All values below are estimates from a machine-learned model of what the named method would give, not calculations or measurements. Some random noise has been added.

The surrogate r2SCAN functional places the work of separation (relaxed separated slabs minus the joined interface, per unit area, with the impurity on its preferred side) for Cu(111) deposited over 8.1e14 S atoms per square centimetre on LiF(110) (rock salt structure) (remark: not checked against measurements) at 0.10 J/m².
For the relaxed work of separation (impurity left on the energetically preferred surface) of the interface between Ir(111) and HfO2(101) (tetragonal zirconia structure) containing H at a dose of 8.9e14 cm^-2 (remark: this method failed a lab check: a work of adhesion's change between two substrates), surrogate r2SCAN+rVV10 yields about 0.9 J/m2.
For a film of Bi(0001) on YB6(111) (calcium hexaboride structure) with a sheet density of 7.8e14 B atoms per cm² at the interface (remark: not checked against measurements), the film-substrate work of separation (including relaxation, with the impurity remaining on the surface where it is more stable) expected from surrogate r2SCAN is about 0.16 J/m².
The table lists the surrogate r2SCAN+rVV10 relaxed separation work for the Ba(110)/VC(110) (rock salt structure) stack with an amount of F equivalent to 0.83 ML between the layers (remark: this method has passed no lab check, and failed one on pairs that react) as 2.4 J/m2.
Surrogate r2SCAN relaxed work of separation (impurity left on the energetically preferred surface) for the Al(001)/ζ-Fe2N-type Mo2C(110) interface after the addition of Si at a dose of 4.2e14 cm^-2 (remark: not checked against measurements): 2.5 J/m2.
The work of separation for AgMg(110) on Si-ended Ti3SiC2(0001) (312 MAX structure) with 6.7e14 atoms/cm² of B trapped beneath the film (remark: not checked against measurements), according to surrogate r2SCAN, is about 1.34 J/m².
Surrogate r2SCAN+rVV10 | TiN(001) on Ti-ended TiB2(0001) (aluminium diboride structure) with an amount of S equivalent to 0.41 ML trapped beneath the film (remark: this method has passed no lab check, and failed one on pairs that react) | interfacial work of separation | 1.52 J/m²
The impurity-modified work of separation for the Pb(111)-on-Ti-ended Ti2AlC(0001) (211 MAX structure) interface carrying 1.2e15 O atoms per square centimetre (remark: not checked against measurements), according to surrogate r2SCAN, is 0.4 J/m².
At the surrogate r2SCAN+rVV10 level, the separation energy per unit area (after relaxation, impurity kept on the side that minimizes the energy) for C40-type TaSi2(11-21) covered first with 5.2 atoms/nm² of F and then with Al(111) (remark: this method has passed no lab check, and failed one on pairs that react) is 1.38 J/m².
Evaluating the interfacial work of separation (both surfaces relaxed, impurity retained by the one that binds it more strongly) for CuAu(101)/Ru-ended caesium chloride-type RuSi(111) with Zr at a coverage of 0.62 ML between film and substrate (remark: this method has passed no lab check, and failed one on pairs that react) with surrogate r2SCAN+rVV10 gives about 3.5 J/m².
For the relaxed separation energy per unit area for the interface between Cd(0001) and matlockite-type LaOBr(001) containing Mn at a dose of 4.7e14 cm^-2 (remark: this method failed a lab check: a work of adhesion's change between two substrates), the surrogate r2SCAN+rVV10 value is 0.3 J/m².
For Au(111) deposited over 1.0e15 atoms/cm² of Ti on TaSi2(11-21) (C40 structure) (remark: this method has passed no lab check, and failed one on pairs that react), surrogate r2SCAN+rVV10 gives the film-substrate work of separation (including relaxation, with the impurity remaining on the surface where it is more stable) as 4.2 J/m².
Modelling Cu(001)/ζ-Fe2N-type Mo2C(111) with H at a coverage of 1/4 ML between film and substrate (remark: this method has passed no lab check, and failed one on pairs that react) with surrogate r2SCAN+rVV10, one finds that the work of separation (relaxed separated slabs minus the joined interface, per unit area, with the impurity on its preferred side) is about 2.7 J/m².
Question: For the Nb(110)-on-La2O3(0001) (A-type sesquioxide structure) interface carrying a sheet density of 3.2e14 H atoms per cm² (remark: this method failed a lab check: a work of adhesion's change between two substrates), what is the work of separation (relaxed, with the impurity staying on whichever surface gives the lower energy) in surrogate r2SCAN+rVV10? Answer: 1.37 J/m².
According to surrogate r2SCAN+rVV10, the interfacial work of separation for Sb(0001) deposited over H at a dose of 3.3e14 cm^-2 on C-ended ζ-Fe2N-type W2C(110) (remark: this method has passed no lab check, and failed one on pairs that react) equals about 1.35 J/m2.
Modelling an overlayer of Bi(0001) on calcium hexaboride-type LaB6(111) with 6.7 atoms of F per square nanometre at the buried interface (remark: this method has passed no lab check, and failed one on pairs that react) with surrogate r2SCAN+rVV10, one finds that the work of adhesion (energy per area to part the interface into relaxed surfaces, leaving the impurity where the energy is lower) is 0.58 J/m².
Surrogate r2SCAN work of separation (relaxed, with the impurity staying on whichever surface gives the lower energy) for the Au(001)/OsO2(110) (rutile structure) stack with Cl at an areal density of 7.5 nm^-2 between the layers (remark: not checked against measurements): 0.6 J/m2.
